Q: What does ML-r2SCAN give for tetragonal RaSrF4 in I41/amd, tetragonal?
A: The electronic polarisability is 8 Å³ per formula unit.

Q: What does ML-r2SCAN+U give for Na2CoFe2(PS4)3 in C2/c?
A: The VB1–VB2 splitting in the spin channel of the VBM is 0.01 eV.

Task: estimate the ML-r2SCAN result for orthorhombic CuNiScSe4 in Imma, orthorhombic.
Answer: molecular-field ordering temperature 236 K

Task: estimate the ML-r2SCAN result for orthorhombic Ba2Al5Ni4Mo5 in Cmm2, orthorhombic.
Answer: width of the energy range where the principal components of Re ε differ in sign 0.00 eV

Q: What does ML-r2SCAN give for hexagonal Ag3Sb in P63/mmc, hexagonal?
A: The reflectance at the dip is 57 %.

Task: estimate the ML-HSE06 with spin–orbit coupling result for an In0.5625Al0.1875Ga0.25As0.5P0.5/InGaAs (In content 50%) heterostructure, strained to InP (110).
Answer: estimated band gap of In0.5625Al0.1875Ga0.25As0.5P0.5 1.2 eV

Task: estimate the ML-r2SCAN+U result for FeCo4Ag3Se8O4 in Pc.
Answer: longitudinal sound velocity 4.1 km s⁻¹

Q: What does ML-r2SCAN give for ZrMg4 in I4/m?
A: The position of the lowest plasmon resonance is 12 eV.

Task: estimate the ML-r2SCAN result for triclinic ordered Ba0.25Sr1.75SnC3 in P-1, triclinic.
Answer: width of the largest phonon bandgap 895 cm⁻¹

Q: What does ML-r2SCAN shifted to the HSE06 gap give for tetragonal Ac3LaTe2O4 in P42/mnm, tetragonal?
A: The n(E ⊥ c) at 589 nm is 2.6.

Q: What does ML-r2SCAN give for Gd4Sc2Rh9Pb6 in I4/mmm?
A: The maximum plasma energy ħω_p is 3.6 eV.

Task: estimate the ML-r2SCAN result for trigonal Sc2ZrO3 in P-3m1, trigonal.
Answer: elastic modulus c13 120 GPa

Task: estimate the ML-r2SCAN result for cubic Ba2C in Fm-3m, cubic.
Answer: T_lum (film thickness 10 nm) 51 %

Q: What does ML-r2SCAN+rVV10 give for monoclinic Bi3NbO5Cl4 in P21/m, monoclinic?
A: The hole density-of-states effective mass is 3.1 m_0.

Task: estimate the ML-r2SCAN result for orthorhombic ZnMnGa in Pnma, orthorhombic.
Answer: real permittivity ε′ at 633 nm -1

Q: What does ML-r2SCAN give for orthorhombic TiCuZnSn in Pmmm, orthorhombic?
A: The reflectance at a wavelength of 450 nm is 45 %.

Q: What does ML-r2SCAN with spin–orbit coupling give for monoclinic ZnTeSe2 in Pm, monoclinic?
A: The valence-band spin splitting is 51.0 meV.

Task: estimate the ML-r2SCAN result for tetragonal CoSc5 in I4/mcm, tetragonal.
Answer: d ln M/d ln V 1.6

Task: estimate the ML-r2SCAN+rVV10 result for a film of rhombohedral alumina (01-12) on gallium phosphide (110).
Answer: shortest distance across the interface 2.0 Å

Task: estimate the ML-r2SCAN result for triclinic Ca5Mn2Zn10Cu in P1, triclinic.
Answer: elastic modulus c11 94 GPa

Q: What does ML-r2SCAN give for orthorhombic ordered Sr3Te2.5S2.5Mo in Amm2, orthorhombic?
A: The interband imaginary permittivity ε″ at 0.75 eV is 1.8.

Task: estimate the ML-r2SCAN result for monoclinic ordered Al0.5Ga0.5P4S8 in C2/m, monoclinic.
Answer: vibrational Helmholtz energy A_vib at 50 K 48 meV atom⁻¹

Task: estimate the ML-r2SCAN+rVV10 result for orthorhombic Fr2Ag2GeS4 in Fddd, orthorhombic.
Answer: elastic anisotropy index Aᵁ 0.8

Task: estimate the ML-r2SCAN result for tetragonal SrMg6 in P4/mmm, tetragonal.
Answer: ρ 2.0 g cm⁻³